The ML-estimated hardness H exhibited by Nb0.19Hf0.81C0.96 is 39.5 gigapascals.
The ML-estimated hardness H exhibited by Dy0.94Er0.06AgGe is 4.16 gigapascals.
The ML-estimated hardness H exhibited by PtSb0.5415Si0.0285Bi1.35 is 8.4 gigapascals.